Machine-learning estimates for possibly hypothetical materials (not first-principles results)

(110) cubic Mo-Os compound MoOs2 surface (space group Fd-3m) by ML-r2SCAN -> work function Φ 4.65 eV
single-layer GaSe in contact with As(0001) by ML-r²SCAN+rVV10 with HSE06 band edges (remark: this method failed a lab check) -> ΦBn 0.97 eV
orthorhombic Ge3Se3S (space group Cmcm) by ML-HSE06 -> estimated Eg 0.00 eV
GaGeAsSe (space group P63mc) by ML-HSE06 -> estimated Eg 1.11 eV
triclinic NiSb2F12 (space group P-1) by ML-r²SCAN+U+rVV10 and HSE06 -> electronic part of the relative permittivity (εel) 2.20
Sr2VO3N (space group Cmcm), (110) surface, from the bulk band edges by ML-HSE06 -> VBM depth below vacuum 5.09 eV
Na3As2PH6O12 (space group P-3m1) by ML-r²SCAN+rVV10 -> K0 46.5 GPa
monoclinic potassium cerium uranium telluride (K3CeU2Te6) (space group C2/m), (131) slab by ML-r²SCAN+rVV10 -> VBM depth below vacuum 3.35 eV